Estimates, from a fitted model

For each compound: ML-estimated characteristic Debye temperature [K]; ML-estimated coefficient of linear thermal expansion [×10⁻⁶ K⁻¹]; ML-estimated bulk modulus [GPa]; ML-estimated formation enthalpy [eV/atom]
BaGeS2 220 13 35.7 -1.39
AgBiO2 190 10 63 -0.85
LuSbIr 230 10 142 -0.92
Ba0.6Sr0.4Pb3 (P63/mmc) 130 21 34.2 -0.44
EuOsN2 340 6.7 206 -0.74
Er(GaCo)2 320 12 109 -0.50
Sr2CuTe0.89W0.11O6 (I4/m) 390 11 129 -2.20
CsHf2O4 310 10 116 -3.41
Ni0.6Cu0.4Al2O4 690 7.2 203 -2.80
NdAs2Pd2 260 16 102 -0.92
Ba2CdSb2 180 15 33.9 -0.95
Mo5Si1.81P1.19 430 7.8 248 -0.42
Sr2BeSb2 240 15 41.7 -0.83
CaBi2Au 140 19 56 -0.51
Cd5AlGa2 (I4/mcm) 190 25 57 -0.02
AgBi2 130 19 56 0.04